# Values estimated by a neural network for real and hypothetical materials (not calculations)

We ran ML-r2SCAN+rVV10 on SiO₂-Y₂O₃-GeO₂-K₂O glass (25.9 mol% GeO₂, 14.1 mol% Y₂O₃ and 3.5 mol% K₂O, balance SiO₂) (remark: a learned potential made the glass) and found that its mass density is 3.4 g/cc.
When SrO-ZrO₂ glass (31 mol% ZrO₂, balance SrO) is calculated with ML-r2SCAN+rVV10 (remark: a learned potential made the glass), the mass density is 4.7 g/cc.